Estimates, from a fitted model

For each compound: ML-estimated lattice constant a [Å]; ML-estimated linear thermal expansion coefficient [10⁻⁶ K⁻¹]; ML-estimated highest zone-centre phonon frequency [cm-1]
Pb3PdCe5 [P6_3/mcm] = 10.3, 15.8, 159
Re0.05Rh0.95 [Fm-3m] = 5.16, 8.4, 243
ZnTb2MgO5 [I4/mcm] = 6.9, 10.9, 683
Zr3ScN4 [Fm-3m] = 5.02, 8.0, 539
EuGe2P2 [I4/mmm] = 4.89, 11.7, 338
CoAlTb3S7 [P6_3] = 9.7, 10.8, 458
Si7V [Fm-3m] = 8.0, 9.2, 463
CdCaPF [P4/nmm] = 4.10, 16.6, 345
Co3Mo3C0.81O0.19 [Fd-3m] = 11.5, 8.5, 545
Y6Mg23N [Fm-3m] = 14.9, 17.8, 352
ScNi2PO6 [R3] = 6.09, 9.2, 958
BaTiSr2AsO8 [R-3] = 5.70, 11.3, 847
Zr2Al0.31Bi0.69N [P6_3/mmc] = 3.72, 9.3, 528
K2SnF6 (potassium hexafluorostannate(IV)) [P-3m1] = 5.63, 28.5, 577
Pb0.9Ba0.1F2 [Fm-3m] = 6.6, 25.9, 307
Pt0.02Pd0.98Pb2 [I4/mcm] = 7.1, 19.3, 144
Ni2MnBaAsO8 [R-3] = 5.33, 11.2, 842
Mo0.948Al0.7632Ga0.1908Si1.098 [P6_222] = 4.98, 9.5, 454
Hf4.25Zr0.75Sn3 [P6_3/mcm] = 8.1, 10.3, 227
Ga8Nb3Ce [R-3m] = 5.91, 12.0, 282
YbSeF [P4/nmm] = 3.94, 15.3, 299
SiMgSn [F-43m] = 5.81, 14.6, 294
Lu0.81Gd0.19VO4 [I41/amd] = 7.2, 4.5, 905
V7CoCa9LiO28 [R3c] = 10.4, 9.3, 928
DyAgK2Br6 [Fm-3m] = 11.1, 27.6, 205
Zr0.97V0.03Si2 [P6/mmm] = 4.11, 10.2, 423
BaFe2As1.2P0.8 [I4/mmm] = 3.94, 12.5, 347
InSrGe [P-6m2] = 4.51, 17.7, 207
C3S2 (carbon subsulfide) [I-43d] = 9.5, 26.6, 1888
Cr1.5Ga0.5O3 [R-3c] = 5.25, 7.4, 697
NiCePO [R-3m] = 3.99, 12.7, 460
Zn13Ti10H12O34F10 [R-3] = 6.3, 9.8, 1930